crystal & symmetry & system & method & work function [eV] \\
\hline
TbPt2Si2 & I4/mmm & (110) surface & ML-DFT-r2SCAN & 4.15 \\
SnBaS(001) surface & P2$_1$/c & - & ML-DFT-r2SCAN & 2.93 \\
Ga$_4$SbTe$_3$(100) surface & I4/mmm & - & ML-DFT-r2SCAN & 4.55 \\
Ca$_4$O(01-18) surface & R-3m & - & ML-DFT-r2SCAN & 2.73 \\
MgTa$_3$VW$_4$(041) surface & Cmmm & - & ML-DFT-r2SCAN & 3.96 \\
OsGe$_2$(01-12) surface & P-3m1 & - & ML-DFT-r2SCAN & 4.66 \\
rhombohedral B$_3$Mn$_2$Ni$_3$Y (11$\bar{2}$0) & R3m & - & ML-DFT-r2SCAN & 3.88 \\
W$_2$ScN(21-30) surface & P6$_3$/mmc & - & ML-r2SCAN+rVV10 & 3.80 \\